# Surrogate-model predictions for possibly hypothetical materials

Formula, Symmetry, Theory, Onset of direct absorption at 10 per μm [eV]
Ag5InO4, P2/m, ML-r2SCAN shifted to the HSE06 gap, 2.55
Y9FeB2Pb3O25, "I4mm, tetragonal", ML-r2SCAN+U shifted to the HSE06 gap, 2.98
Co2Al4Sc6O21, "P-1, triclinic", ML-r2SCAN+U shifted to the HSE06 gap, 2.20
GaBiO3, "Pnma, orthorhombic", ML-r2SCAN+U shifted to the HSE06 gap, 4.42
C6H15Cl3N3P3, "P-1, triclinic", ML-r2SCAN+rVV10 shifted to the HSE06 gap, 4.53
SnLi2Rb2Br6, "C2/m, monoclinic", ML-r2SCAN+rVV10 shifted to the HSE06 gap, 4.12
SrZnNiO3, Pmmn, ML-r2SCAN+U shifted to the HSE06 gap, 4.42
CaSn2F10, C2, ML-r2SCAN+U shifted to the HSE06 gap, 8.08
CsSr2MgCo3F17, P1, ML-r2SCAN+U shifted to the HSE06 gap, 4.24
Na2Cr2US6, C2/m, ML-r2SCAN shifted to the HSE06 gap, 2.42
Ti4Y2Ba6O17, "P6_3/mmc, hexagonal", ML-r2SCAN shifted to the HSE06 gap, 5.25
Y3NdCs4Te8, "C2/c, monoclinic", ML-r2SCAN+rVV10 shifted to the HSE06 gap, 2.81
CsGdMgS3, P2/m, ML-r2SCAN+rVV10 shifted to the HSE06 gap, 4.28
K3GdGe3O10H2, "Pnma, orthorhombic", ML-r2SCAN shifted to the HSE06 gap, 6.60
YSrNaCl6, "P-31c, trigonal", ML-r2SCAN+rVV10 shifted to the HSE06 gap, 6.76
FeCd2Br6, "P-31m, trigonal", ML-r2SCAN+U+rVV10 shifted to the HSE06 gap, 4.76